Calculated results with some random noise added

Compound; Symmetry; System; Theory; Remark; Result
monoclinic hafnium(IV) oxide; P2_1/c; F_i-H_i pair; approximate HSE06; F_i–H_i can rearrange into a lower defect; transition level below conduction band (+1/0) 4.67 eV
diamond cubic Si; Fd-3m; Bi on Si's site next to interstitial N; approximate HSE06; -; binding energy (positive if they attract) (Bi_Si(+1) + N_i(-1) → Bi_Si–N_i(0)) 1.19 eV
wurtzite aluminium nitride; -; Si_Al-Zr_Al pair; approximate HSE06; the host may rearrange around Si_Al–Zr_Al(-1); transition level above valence band (0/-1) 4.79 eV
wurtzite gallium mononitride; P6_3mc; As_N-Be_Ga pair; approximate HSE06; As_N–Be_Ga can rearrange into a lower defect; binding energy (positive if they attract) (Fermi level at the conduction band's bottom) 0.69 eV
alpha-aluminum(III) oxide; -; Ca_Al-N_O pair; approximate HSE06; -; transition level above valence band (0/-1) 2.53 eV
rutile (titanium(IV) oxide); -; Al_Ti-V_O pair; approximate HSE06; sensitive to the host's soft mode; binding energy (positive if they attract) (Al_Ti(0) + v_O(+2) → Al_Ti–v_O(+2)) -0.1 eV